Machine-learning estimates, not calculations

ML-estimated r2SCAN run on Ga2O3 [C2/m], migration of interstitial arsenic, β-phase, charge +1 finished: migration barrier = 0.51 eV
surrogate HSE06 run on bixbyite In2O3, iodine on the oxygen site next to a tungsten atom occupying an indium site finished: binding energy at E_F = mid-gap = -1.19 eV
ML-r2SCAN run on GeO2, diffusing N interstitials carrying total charge 0, α-quartz finished: hopping barrier for long-range diffusion = 1.37 eV
ML-predicted HSE06 run on monoclinic ZrO2, La_Zr-Ni_i complex finished: charge-conserving binding energy for La_Zr(-1) + Ni_i(+1) → La_Zr–Ni_i(0) = 0.47 eV
ML-estimated HSE06 run on C-type Y2O3, Ti at a site normally held by Y directly beside Cd on the Y sublattice (remark: shallow levels aren't counted) finished: energy of the 0/-1 transition above the valence band top = 4.08 eV
ML-estimated r2SCAN run on rutile SnO2, N interstitial carrying total charge -1 finished: migration barrier = 1.59 eV
estimated HSE06 run on zinc-blende CdTe, nearest-neighbour configuration of a single I atom replacing Te and the F_Te substitutional defect finished: charge-neutral pair binding energy = 0.72 eV
ML-HSE06 run on 2H-WS2, zirconium replacing a tungsten atom beside nitrogen at a sulfur site finished: association energy for N_S(-1) + Zr_W(-1) → N_S–Zr_W(-2) = -0.1 eV
ML-HSE06 run on 4H-SiC, Pd substituting for Si directly beside Ge on the Si sublattice finished: energy gain upon Ge_Si(0) + Pd_Si(0) → Ge_Si–Pd_Si(0) = -0.02 eV
ML-HSE06 run on α-Al2O3, Ge substituting for Al next to the W_Al substitutional defect (remark: shallow levels aren't counted) finished: thermodynamic charge transition level (+2/+1) from the valence band = 4.79 eV
surrogate r2SCAN run on ZnO, Ni_Zn with a neighbouring V_Zn, q = 0, wurtzite finished: activation energy for migration = 1.38 eV
surrogate HSE06 run on bulk 2H-MoS2, O_S-Y_Mo complex finished: binding energy (positive if they attract) (Fermi level at the valence band's top) = 0.82 eV
ML-estimated HSE06 run on monoclinic HfO2, interstitial N atom and an extra Cr atom between lattice sites side by side (remark: shallow levels aren't counted) finished: transition level above valence band (+1/0) = 3.13 eV
estimated HSE06 run on MgO [Fm-3m], F replacing an O atom paired with P substituting for Mg (remark: shallow levels aren't counted) finished: transition level above valence band (-1/-2) = 6.33 eV
ML-predicted HSE06 run on tetragonal SrTiO3 [I4/mcm], first-neighbour pair formed by S on the O sublattice and Li on the Ti sublattice finished: E_B (neutral) = 2.8 eV
ML-estimated HSE06 run on alpha-quartz SiO2 [P3221], complex of the Ge_Si substitutional defect and one P atom in place of a host Si atom at nearest-neighbour separation (remark: shallow levels aren't counted) finished: location of ε(+1/-1) above the valence band edge = 5.52 eV